Values estimated by a neural network for possibly hypothetical materials (not first-principles results):

We ran ML-DFT-HSE06 on Si3O4 (space group No. 135) and found that its electronic dielectric constant is 3.42.